# A fitted model's guesses for possibly hypothetical materials

Task: estimate the ML-r²SCAN result for WBeN<sub>2</sub> (P6<sub>3</sub>mc, hexagonal) (temperature: 300).
Answer: Tr(κ<sub>L</sub>)/3 of the isotopically pure material at 300 K (BTE, r2SCAN functional) 44 W/m-K